Estimates for ideal, clean interfaces

[ML-r2SCAN+rVV10] P63/mmc TaS2(0001) on P6322 BaAl2O4(0001) (remark: this method failed a lab check: work of separation): work of separation = 0.51 J m⁻²
[ML-r2SCAN+rVV10] Pm-3m SrTl(110) on P21/c La2Si2O7(011) (remark: this method failed a lab check: work of separation): work of separation = 1.39 J m⁻²
[ML-r2SCAN+rVV10] MoP(10-10) on top of AuSn4(010): work of separation = 1.47 J m⁻²
[ML-r2SCAN+rVV10] PbSb2O6(11-20) on top of KCuO2(110): work of separation = 0.41 J m⁻²
[ML-r2SCAN+rVV10] Nb(110) on top of Li(110): work of separation = 1.75 J m⁻²
[ML-r2SCAN+rVV10] Immm CsS(011) on P3121 GeO2(10-10): work of separation = 0.77 J m⁻²
[ML-r2SCAN+rVV10] Cu3Au(110) on top of Rh(111): work of separation = 3.54 J m⁻²
[ML-r2SCAN+rVV10] C2/m Ni3Sn4(100) on Pnma SrCO3(001) (remark: this method failed a lab check: work of separation): work of separation = 1.02 J m⁻²
[ML-r2SCAN+rVV10] body-centered cubic W(110) on top of YGa2(11-20): work of separation = 3.58 J m⁻²
[ML-r2SCAN+rVV10] P63/mmc Ta2AlC(0001) on P42/mnm IrO2(100): work of separation = 5.51 J m⁻²
[ML-r2SCAN+rVV10] cubic La(100) on top of ScSb(100): work of separation = 1.68 J m⁻²
[ML-r2SCAN+rVV10] PtSn(10-10) on top of PbS(100) (remark: this method failed a lab check: work of separation): work of separation = 0.93 J m⁻²
[ML-r2SCAN+rVV10] Pnma LaRhO3(110) on R-3m MgB9N(0001): work of separation = 2.5 J m⁻²
[ML-r2SCAN+rVV10] ferroelectric orthorhombic HfO2(100) on top of MgTe(10-10): work of separation = 0.46 J m⁻²
[ML-r2SCAN+rVV10] Nb3Sn(110) on top of FeRh(110): work of separation = 4.41 J m⁻²
[ML-r2SCAN+rVV10] Cu3Al(021) on top of NdS(100): work of separation = 1.74 J m⁻²
[ML-r2SCAN+rVV10] BaPd(010) on top of Mo3Ge(100): work of separation = 1.74 J m⁻²
[ML-r2SCAN+rVV10] Na(110) on top of BaAg5(0001): work of separation = 1.14 J m⁻²
[ML-r2SCAN+rVV10] HoTl(110) on top of CoSn2(101): work of separation = 1.81 J m⁻²
[ML-r2SCAN+rVV10] monoclinic MoTe2(001) on top of Y5Si3(10-10): work of separation = 1.56 J m⁻²
[ML-r2SCAN+rVV10] LaMg3(111) on top of ZrNi3(0001): work of separation = 3.35 J m⁻²
[ML-r2SCAN+rVV10] I4/mmm Hf3Te2(001) on P4/nmm NdSF(001) (remark: this method failed a lab check: work of separation): work of separation = 0.32 J m⁻²
[ML-r2SCAN+rVV10] RbH(100) on top of SrMg2N2(0001): work of separation = 0.4 J m⁻²
[ML-r2SCAN+rVV10] CuS(0001) on top of Nb4O5(201): work of separation = 1.76 J m⁻²